Surrogate-model predictions

{"compound": "rutile TiO2", "system": "interstitial As (As(i)) diffusion, triply positive", "method": "ML-HSE06 hybrid DFT", "migration barrier [eV]": 1.39}